Calculated results with some random noise added

approximate HSE06 gives F on O's site next to a vacancy of La in hexagonal La2O3 (remark: F_O–v_La can rearrange into a lower defect) a complex binding energy with E_F at mid-gap of 0.64 eV.